Calculated results with some random noise added

approximate HSE06 hybrid DFT run on monoclinic hafnium(IV) oxide [P21/c, monoclinic], S–Si complex (SO–SiHf) (remark: a level of S_O–Si_Hf may be missing) finished: binding energy (positive if they attract) (S_O(0) + Si_Hf(0) → S_O–Si_Hf(0)) = 2.1 eV
approximate HSE06 hybrid DFT run on wurtzite gallium mononitride [P63mc, hexagonal], F–S complex (FN–SN) finished: transition level above valence band (+3/+1) = 1.44 eV
approximate HSE06 hybrid DFT run on wurtzite AlN [P63mc], Hf on Al's site next to Y on Al's site finished: binding energy (positive if they attract) (Hf_Al(0) + Y_Al(0) → Hf_Al–Y_Al(0)) = 0.79 eV
approximate HSE06 hybrid DFT run on 4H-SiC [P63mc], Ga on Si's site next to N on C's site finished: binding energy (positive if they attract) (between neutral defects) = 4.14 eV